Machine-learning estimates, not calculations

compound; symmetry; system; theory; migration barrier [eV]
SiC; F-43m; vanadium migration by the vacancy mechanism, 3C, on Si's site, paired with a vacancy of Si, charge -1; ML-estimated r2SCAN; 4.47